Machine-learning estimates, not calculations

Formula, Space group, System, Theory, Remark, Result
monoclinic HfO2, P21/c, I-on-O substitution directly beside substitutional Lu on the Hf site, surrogate HSE06, -, binding energy (positive if they attract) (between neutral defects) 5.29 eV
4H-SiC, P63mc, Cl_C-Ti_Si pair, surrogate HSE06, shallow levels aren't counted, E(0/-1) − E_VBM 2.73 eV
Al2O3, -, "+3 state of interstitial Br, corundum", ML-r2SCAN, -, hopping barrier for long-range diffusion 2.69 eV
monoclinic ZrO2, -, La_Zr-Cu_i complex, ML-HSE06, shallow levels aren't counted, E(0/-2) − E_VBM 4.74 eV
silicon, -, +1 state of the Re_Si-V_Si pair, ML-estimated r2SCAN, -, hopping barrier for long-range diffusion 2.04 eV
α-quartz SiO2, -, nearest-neighbour pair of the Na_i defect and an extra K atom between lattice sites, estimated HSE06, shallow levels aren't counted, depth of the +2/0 level below the CBM 2.65 eV
wurtzite GaN, -, C substituting for Ga directly beside Sb substituting for Ga, surrogate HSE06, -, reaction energy gain for C_Ga(+1) + Sb_Ga(+2) + 2 e⁻ → C_Ga–Sb_Ga(+1) 1.26 eV